Estimates, from a fitted model

For each compound: ML-estimated lattice thermal conductivity [W/(m K)]; ML-estimated polycrystalline Young's modulus [GPa]; ML-estimated melting point [K]; ML-estimated compression modulus [GPa]
CoSi0.9Ge0.1 is 6.8 279 1560 203
Ge2SO is 3.34 50 865 32.5
GeHgS4Tl2 is 0.403 29.0 848 28.2
MgGa4Sb4S is 7.2 69 1059 57
Ca0.2Sr0.8Cd2P2 is 2.76 88 1323 60
LuNi0.82Co0.18Sb is 3.77 150 1678 103
BiGeTe3 is 0.73 38.7 840 34.9
Nb0.817V0.043CoSb is 3.92 186 1614 147